Machine-learning estimates.

Formula, Symmetry, Functional, Result
Ag(001) on MgAl2O4(001) (spinel structure), -, ML-r2SCAN+rVV10 with HSE06 band edges, electron injection barrier 3.0 eV
Sr4MnTaO8, Cmmm, ML-r2SCAN, CBM effective mass 1.1 m_0